formula, method, remark, Schottky barrier height for holes [eV]
PdSn on a diamond (001) substrate, ML-r2SCAN with HSE06 band edges, this method failed a lab check, 0.83